AlGa3N4 (101) (Cm), from the bulk band edges; ML-HSE; IP 6.54 eV
Al3TaW3N8 (P63/mmc), (0001) surface, from the bulk band edges; ML-HSE; IP 3.78 eV
Bi4MnS7 (31-1) (C2/m), from the bulk band edges; ML-HSE; IP 5.23 eV
Ag2TiTe3 (Cmc21), (100) surface, from the bulk band edges; ML-r²SCAN; IP 5.08 eV
CaNiPdO4 (Imma), (101) surface, from the bulk band edges; ML-HSE; IP 3.54 eV
Al2Te5 (I4/m), (110) surface, from the bulk band edges; ML-r²SCAN+rVV10; IP 5.30 eV
Rh2FeO4 (Imma), (110) surface, from the bulk band edges; ML-r²SCAN+U; IP 4.71 eV
Sr(H2PS2)2 (100) (C2/c), from the bulk band edges; ML-HSE; IP 6.37 eV
K2GeSe3 (010) (P-1), from the bulk band edges; ML-r²SCAN+rVV10; IP 4.50 eV
LiNbO3-type MgSnO3 (01-12), from the bulk band edges; ML-r²SCAN+U; IP 7.28 eV
MgV2O6 (C2/c), (110) surface, from the bulk band edges; ML-HSE; IP 9.92 eV
SrBi6Mo3O19 (P21/m), (012) surface, from the bulk band edges; ML-r²SCAN; IP 6.43 eV
Sr3In2O5F2 (100) (I4/mmm), from the bulk band edges; ML-HSE; IP 4.50 eV
Sr2YSbO6 (11-20) (R-3), from the bulk band edges; ML-HSE; IP 7.21 eV
Ba3Sr2ScUS9 (0001) (P-6m2), from the bulk band edges; ML-HSE; IP 4.67 eV
SmAl4C3N (010) (Cm), from the bulk band edges; ML-HSE (remark: 4f levels left out); IP 4.45 eV
Ba2MgHfSe5 (100) (Cmc2_1), from the bulk band edges; ML-HSE; IP 5.26 eV
Y4GaSbS9 (110) (Aea2), from the bulk band edges; ML-HSE; IP 6.57 eV
Sr4OCl6 (0001) (P6_3mc), from the bulk band edges; ML-HSE; IP 7.85 eV
Ba4AlTaO8 (111) (Cmmm), from the bulk band edges; ML-HSE; IP 4.26 eV
MgVO2 (01-15) (R-3m), from the bulk band edges; ML-HSE; IP 2.97 eV
LaAgHfO4 (100) (P4/nmm), from the bulk band edges; ML-r²SCAN; IP 5.11 eV
LiBaLaTeO6 (110) (F-43m), from the bulk band edges; ML-r²SCAN; IP 6.47 eV
SrCoS2 (P1), (-122) surface, from the bulk band edges; ML-HSE; IP 5.43 eV